Estimates, from a fitted model

# ML-estimated band gap [electron-volts]; ML-estimated formation enthalpy [eV/atom]
Cs2NbAgO4 (Fddd): 3.58 -2.04
Al0.05Sc0.95AgS2 (P-3m1): 2.07 -1.40
Ge9H9Br: 2.44 0.04
LiSn2N3 (Cmc21, #36): 2.05 -0.24
Na2Ga2SiS6: 3.64 -1.11
Y2Zr2O7: 4.80 -3.84
SiCu2Te4Cd: 1.43 -0.24
Al0.1In0.9N: 1.30 -0.22
CsHoCdS3 (Cmcm, #63): 3.21 -1.67
YbFeSn2S5: 0.70 -0.95
CsEr2InS7: 2.49 -1.53
AlCdPS: 2.70 -0.81
Pr0.99La0.01MnAsO: 0.96 -2.04
Ga1.8Cu0.05Se2.95: 2.05 -0.78
Rb2V3O8: 0.84 -2.47
Ag2CdGeS0.56Se3.44: 1.62 -0.36
K2Al3NaSe6: 3.42 -1.32
B2H5PbSN6Cl: 3.04 -0.27
Ba2GdTaO6: 4.61 -3.45
Ti0.9Co0.1O2: 2.85 -3.11
KCd4Ga5S12: 2.94 -0.93
Rb2La2Sb2Se9: 1.53 -1.17
Zn0.95In0.05P0.05S0.95: 3.13 -1.00
Tb(InSe2)3: 1.00 -1.01
SiPS: 2.11 -0.54
Eu2CuGe2S6O: 1.96 -1.37
Zn0.67Cd0.33S: 3.08 -0.94
Cd0.34Zn0.66S0.5Se0.5: 2.60 -0.87
Pt0.95Pd0.05S2: 0.84 -0.36
Cs5Sr2Ga3GeSe11: 2.37 -1.33
Sn0.92Ge0.08Se: 0.84 -0.43
Ba2MgW0.64Te0.36O6: 3.50 -2.87